Read every value below as a machine-learned estimate of what the stated method would give, not as a calculation or measurement. Some random noise has been added.

Turning to the Nb_i defect at the interface of Ge(111) with an overlayer of Hf5Ge3 (remark: an idealized interface), the ML-estimated r²SCAN segregation energy (final minus initial energy as the dopant leaves the semiconductor interior for the best interface site) amounts to -3.3 eV.
When Pt on Ge's site next to interstitial H in rutile GeO2 (P42/mnm) is treated with ML-estimated HSE, the binding energy (positive if they attract) (between neutral defects) is 2.95 eV.
In the ML-estimated r²SCAN+rVV10 description of an interface holding B at 8.3 atoms per nm² between Sn(100) and rock salt-structured TaN(001) (remark: this method has passed no lab check, and failed one on pairs that react), the film-substrate work of separation (including relaxation, with the impurity remaining on the surface where it is more stable) is 1.77 J/m2.
We consider Ag on C's site next to interstitial Ru in C (Fd-3m), for which the ML-estimated HSE binding energy (isolated defects minus complex) for neutral defects is 5.24 eV.
ML-estimated HSE puts the binding energy (neutral pair from neutral constituents, positive means attraction) for the H–Ni complex (H_i–Ni_i) in zinc-blende Si0.5Ge0.5 (#216, ordered alloy phase) at 1.61 eV.
What does ML-estimated r²SCAN give for the work of separation of a film of Pd(111) on Y2SiO5(001) with 7.3 atoms of O per square nanometre at the interface (remark: not checked against measurements)? 1.1 J/m2.
ML-estimated HSE binding energy (positive if they attract) (between neutral defects) for Mo on Hf's site next to interstitial Pd in HfO2 (Pca21): 4.91 eV.
Density functional theory with ML-estimated r²SCAN puts the best-site segregation energy for one Zr atom in an interstitial position in the interfacial region of a-La2O3/Ge(100) (remark: an idealized interface; a learned potential made the glass) at -5.6 eV.
In this work, the interstitial trapping energy for an interstitial Li atom bound to a vacancy whose nearest neighbours include two Sn in Si-I (remark: all defects neutral) at the ML-estimated HSE level is 1.0 eV.
The ML-estimated HSE Eb (neutral pair from neutral constituents, isolated defects minus complex) for the P_La-Niᵢ complex in hexagonal La₂O₃ (P-3m1) is about 2.0 eV.
Checked the ML-estimated HSE pairing energy (neutral pair from neutral constituents, energy cost of separating the pair) for Ag on Ge's site next to interstitial Ta in zinc-blende SiGe (F-43m, an ordered alloy) and got 1.8 eV.
System: an interstitial Mn atom held at the vacancy-dopant cluster Be3V in Si (remark: all defects neutral); functional: ML-estimated HSE; incremental interstitial binding energy: about 2.1 eV.
The ML-estimated r²SCAN segregation energy (negative when the best interface site is more stable than a site inside the semiconductor) for the TaN/Si(111) heterointerface hosting Zn on a host lattice site (remark: an idealized interface) is -3.13 eV.
The ML-estimated r²SCAN value of the bulk-to-interface transfer energy (dopant energy at the best interface site minus that in the semiconductor) for Se substituting for Si in the interfacial region of ZrSi2 (C49)/SiGe(100) (remark: an idealized interface) is -2.2 eV.
